| Compound | Space group | System | Theory | Remark | Result |
|---|---|---|---|---|---|
| Mo3Os on GaN(000-1) | - | - | ML-r²SCAN with HSE06 band edges | this method failed a lab check | n-SBH 1.0 eV |
| Zr4Mg3Fe | R-3m, No. 166 | - | ML-r²SCAN | - | formation energy from the elements 0.0 eV atom⁻¹ |
| Zr2AgAu | P4mm, No. 99 | (001) slab | ML-r²SCAN | - | work function 4.5 eV |
| ordered CdGeAs1.5P0.5 | C2, No. 5 | hydrogen interstitial (H_i) | ML-HSE06 | further charges may be stable | trap level E_t − E_v (+1/0) 0.8 eV |
| Sr2TeF2 | I4/mmm, No. 139 | substitutional molybdenum on the tellurium site (Mo_Te), at the defect's most favorable μ limit | ML-r²SCAN with HSE06 band edges | further charges may be stable | formation energy for E_F in the middle of the band gap 2.7 eV |
| BaS2I5Cl5 | C2/c, No. 15 | - | ML-r²SCAN+rVV10 | - | CBM effective mass 1.1 m_0 |
| Gd(OH)3 | I4/mmm | - | ML-r²SCANh | - | electronic dielectric constant 3.0 |
| P6/mmm YGa2(11-20) on Ima2 Ba2In2O5(100) | - | - | ML-r²SCAN+rVV10 | this method failed a lab check | work of separation 2.8 J/m2 |
| SrLi3Ni9O13 | P1, No. 1 | neutral strontium monovacancy (V_Sr), Sr-rich limit | ML-r²SCAN+U | - | E_f 7.1 eV |
| β-(AlxGa1−x)2O3 (x = 0.75)/β-Al0.5In0.25Ga1.25O3 heterojunction, (010) orientation, at the in-plane lattice constant of β-AlIn0.25Ga0.75O3 | - | - | an ML model of a dielectric-dependent hybrid + SOC | this method failed a lab check | CBO (β-Al0.5In0.25Ga1.25O3 − β-Al1.5Ga0.5O3) -1.3 eV |
| IrSbS4 | C2/m, No. 12 | (401) slab, from the bulk band edges | ML-HSE06 | - | ionization potential (IP) 6.2 eV |
| V2H on top of CdSe(10-10) | - | - | ML-r²SCAN | - | interfacial energy γ 0.6 J/m2 |
| MoSe2(0001) with a Cu3VSe4(110) overlayer | - | - | ML-r²SCAN+rVV10 with HSE06 band edges | - | VBO (Cu3VSe4 − MoSe2) 0.6 eV |
| VMnRuPt | Pmmm | - | ML-r²SCAN | - | formation energy from the elements -0.4 eV atom⁻¹ |
| SrY2S4 | Cmcm, No. 63 | substitutional terbium on the strontium site (Tb_Sr) | ML-HSE06 | further charges may be stable; 4f levels left out | trap level E_t − E_v (+1/0) 2.3 eV |
| a-SiO2/a-HfO2 heterostructure with a ternary oxide interlayer of 50 cation% La and 50 cation% Lu | - | - | ML-r²SCAN | a learned potential made the glass; this method failed a lab check; the HfO2 is largely crystalline | Vth change -0.45 V |
| SrGa2ThO6 | P4/nbm, No. 125 | (001) slab | ML-r²SCAN | - | γ_surf 1.3 J/m2 |
| IrO2 on top of BP(001) | - | - | ML-r²SCAN | - | interfacial energy γ -2.0 J/m2 |
| amorphous As16Si5Se29Te50 | - | - | ML-HSE06 | a learned potential made the glass | predicted E_g excluding tail states 1.5 eV |
| Ta4Co3 | P6/mmm, No. 191 | (0001) slab | ML-r²SCAN | - | work function 4.2 eV |
| Na3Be4VZnO9 | C2/c, No. 15 | (001) slab | ML-r²SCAN | - | ionization potential (IP) 5.0 eV |
| TaRuTe4 in bilayer form | - | - | ML-r²SCAN+rVV10 | this method failed a lab check | work of separation 0.36 J/m2 |
| monolayer SnSe2 on Ir(111) | - | - | ML-r²SCAN+rVV10 | - | rigid work of separation 2.8 J/m2 |
| Hg2BeTe3 | Cmc2_1, No. 36 | substitutional germanium on the beryllium site (Ge_Be) | ML-r²SCAN+rVV10 with HSE06 band edges | further charges may be stable | trap level E_t − E_v (+1/0) 0.5 eV |